## CuZr(NH3)2(OH)6 (space group P-1)
ML-r²SCAN+rVV10 results
estimated band-gap energy: 1.8 eV

## lutetium titanate (space group Cmc2_1)
ML-DFT-r2SCAN results
estimated band-gap energy: 3.4 eV

## HfAs3V8 (space group P3m1)
ML-DFT-r2SCAN results
estimated band-gap energy: 0.0 eV

## Ga13H18FGeO2 (space group P21)
ML-r²SCAN+rVV10 results
estimated band-gap energy: 2.2 eV

## Rb2Sn6Te5Pt (space group P6_3/mmc)
ML-DFT-r2SCAN results
estimated band-gap energy: 0.2 eV

## Cr2Se2BrF (space group Pmm2)
ML-r²SCAN+rVV10 results
estimated band-gap energy: 0.2 eV

## TmGa3Fe2O9 (space group P2_1/m)
ML-r²SCAN+U results
remark: 4f levels left out
estimated band-gap energy: 2.6 eV

## CuSb2 (space group P2_1/c)
ML-r²SCANh results
estimated band-gap energy: 0.7 eV

## PbCe2V2O(PO4)6 (space group R-3)
ML-r²SCAN+U+rVV10 results
estimated band-gap energy: 1.4 eV

## Ru3O4 (space group Pmn2_1)
ML-DFT-r2SCAN results
estimated band-gap energy: 0.0 eV

## Lu2UO6 (space group C2/c)
ML-DFT-r2SCAN results
estimated band-gap energy: 1.8 eV

## Bi23Fe8SbO48 (space group P1)
ML-r²SCANh results
estimated band-gap energy: 2.7 eV